Estimates, from a fitted model

For each compound: ML-estimated elastic modulus [GPa]; ML-estimated heat conductivity [W m⁻¹ K⁻¹]; ML-estimated bulk modulus [gigapascals]; ML-estimated melting point T_m [kelvins]
Lu3TaO7, 220 1.37 150 2519
NbRe8, 380 23.1 340 2997
V0.2Zn0.8 [Fm-3m], 140 30.8 100 1125
YHo2NbO7, 200 0.95 150 2317
Bi6Se2O15, 73 1.17 68 1146
AgCr2, 150 23.7 130 1501
Cs3P11H9O0.03N2.97, 18 1.39 12 594
hexagonal Nb0.81Co2.19 [P6_3/mmc], 260 25.2 220 1625
BBr0.03C4Cu0.97N4, 23 5.2 49 773
Sm2Cr7 [R-3m], 110 6.0 100 1579
AlBV, 330 33.5 180 2086
GaCo3N, 240 15.8 220 1370
Al0.96B0.04, 90 110 79 875
Ge0.94Ga0.06Te, 53 1.56 36 816
EuO2, 160 5.4 170 2088
Zr0.58Nb0.42C, 460 29.3 250 3407